Predictions of a model fitted to DFT for materials that may not exist (not first-principles results)

With ML-r²SCAN with hybrid band edges, we obtain for a-Hf₀.₇Y₀.₃O₁.₁₃N₀.₄₈ deposited on 4H-SiC (remark: a learned potential made the glass; this method failed a lab check) an electron barrier height of 0.1 eV. Calculations on a-Ta₀.₈La₀.₂O₁.₉₇N₀.₂₂ deposited on InGaSb₂ with ML-r²SCAN with hybrid band edges (remark: a learned potential made the glass; this method failed a lab check) yield an electron barrier height of 2.0 eV. Calculations on a-Ti₀.₉Zn₀.₁O₁.₉ deposited on 4H-SiC with ML-r²SCAN with hybrid band edges (remark: a learned potential made the glass; this method failed a lab check) yield an electron barrier height of -0.4 eV. With ML-r²SCAN with hybrid band edges, we obtain for a-La₀.₆Ta₀.₄O₁.₉ deposited on Si (remark: a learned potential made the glass; this method failed a lab check) an electron barrier height of 1.6 eV. Calculations on amorphous Sn0.6Al0.4N1.2 on GaN with ML-r²SCAN with hybrid band edges (remark: a learned potential made the glass; this method failed a lab check) yield an electron barrier height of -0.7 eV. With ML-r²SCAN with hybrid band edges, we obtain for a-Ta₂Hf₂O₉ deposited on monolayer MoS₂ (remark: a learned potential made the glass; this method failed a lab check) an electron barrier height of 1.6 eV. With ML-r²SCAN with hybrid band edges, we obtain for amorphous Pr2Zr2O7 on monolayer WSe2 (remark: a learned potential made the glass; this method failed a lab check; 4f levels left out) an electron barrier height of 2.5 eV. With ML-r²SCAN with hybrid band edges, we obtain for amorphous Sc2Zn2O5 on Si (remark: a learned potential made the glass; this method failed a lab check) an electron barrier height of 0.6 eV. Calculations on a-ScLaO₃ deposited on monolayer MoS₂ with ML-r²SCAN with hybrid band edges (remark: a learned potential made the glass; this method failed a lab check) yield an electron barrier height of 3.6 eV. Calculations on a-Sc₀.₆Si₀.₄O₁.₄₆N₀.₁₆ deposited on GaAs with ML-r²SCAN with hybrid band edges, after melting in r²SCAN (remark: this method failed a lab check) yield an electron barrier height of 2.5 eV. Calculations on a-CdZrO₃ deposited on monolayer WS₂ with ML-r²SCAN with hybrid band edges (remark: a learned potential made the glass; this method failed a lab check) yield an electron barrier height of 0.9 eV. Calculations on a-Y₀.₇Tb₀.₃O₁.₅ deposited on 4H-SiC with ML-r²SCAN with hybrid band edges (remark: a learned potential made the glass; this method failed a lab check; 4f levels left out) yield an electron barrier height of -0.2 eV.